Estimated by a model fitted to DFT

When Pnma IrSi(101) on I-4 BPO4(100) is calculated with ML-predicted r2SCAN+rVV10 (remark: this method failed a lab check: work of separation), the work of separation is 0.46 J/m².

We ran ML-predicted r2SCAN+rVV10 on AlP(110) on ScNiSb(110) and found that its work of separation is 1.49 J/m².

We ran ML-predicted r2SCAN+rVV10 on Fd-3m Pd13Te3(111) on I-42d CuPN2(100) (remark: this method failed a lab check: work of separation) and found that its work of separation is 2.82 J/m².

When CoPt(100) on SrCN2(11-20) is calculated with ML-predicted r2SCAN+rVV10 (remark: this method failed a lab check: work of separation), the work of separation is 1.02 J/m².